Machine-learning estimates, not calculations

monoclinic HfO2 [P21/c], Ti on Hf's site next to W on Hf's site
functional: surrogate DFT-HSE06
binding energy (positive if they attract) (Ti_Hf(0) + W_Hf(+2) → Ti_Hf–W_Hf(+2)): 0.22 eV